ML estimates for materials that may not exist (not simulated directly).

[ML-r2SCAN+U and HSE06] Fe2VSbO6 in P21/c: static εr = 19
[ML-r2SCAN] Ba₄Ti₄Al₈Te₃O₂₁ in #154: static εr = 10
[ML-r2SCAN] CsSeO₃F in #14: static εr = 5.2
[ML-r2SCAN+U and HSE06] Cs₃MnZnFeO₅ in #166: static εr = 10
[ML-r2SCAN and HSE06] K2HfF6 in Fm-3m: static εr = 7
[ML-r2SCAN] Ba7CrPN8 in I-4: static εr = 24
[ML-r2SCAN+rVV10] Li₂Mo₃S₄ in #2: static εr = 17
[ML-r2SCAN0] Ga(BrO₃)₂·H₂O in #14: static εr = 6.1
[ML-PBEsol+U] LuOCl in #129: static εr = 16
[ML-r2SCAN] DyLuZnCu₂O₅ in #2: static εr = 12
[ML-r2SCAN and r2SCAN+rVV10] Ba3CaSn2Ge2S8 in P2: static εr = 18
[ML-r2SCAN+D4] hexagonal ErGaO₃: static εr = 12
[ML-r2SCAN] ZnSiAsP in Cc: static εr = 12
[ML-r2SCAN] SrAl₄O₇ in #15: static εr = 8
[ML-r2SCAN] Ca₂ScNbN₄ in #31: static εr = 12
[ML-r2SCAN and r2SCAN+rVV10] Na₄SiTe₄ in #215: static εr = 8
[ML-PBE0] ordered Hf₀.₅Zr₀.₅SnO₃ in #166: static εr = 34
[ML-r2SCAN+U and HSE06] Ni₂(PO₄)(OH) in #58: static εr = 6.5
[ML-HSE06] Gd2W2MoS12 in P212121: static εr = 8
[ML-PBEsol+U] Ba4La2Cu6O13 in Fmmm: static εr = 24
[ML-r2SCANh] Ag₂ZnCS₄ in #82: static εr = 9
[ML-r2SCAN and r2SCAN+rVV10] PSb2 in I4122: static εr = 27
[ML-HSE06] C₁₁H₁₀AgN₃O₃ in #13: static εr = 4.7
[ML-HSE06+D3] Si₂B₁₁P in #36: static εr = 8
[ML-r2SCAN and r2SCAN+rVV10] Rb2SrZn2S4 in C2/m: static εr = 9
[ML-r2SCAN and r2SCAN+rVV10] Ca₂OTe in #129: static εr = 13
[ML-r2SCANh] ScAl₂N₃ in #38: static εr = 10
[ML-r2SCAN and HSE06] Rb₂KScF₆ in #225: static εr = 8
[ML-r2SCAN] LaTiSbO₆ in #163: static εr = 22
[ML-r2SCAN+U and HSE06] Sc6PuO12 in R-3: static εr = 20
[ML-r2SCAN] RhGaO3 in R3c: static εr = 14
[ML-r2SCAN] TiGeO₄ in #14: static εr = 86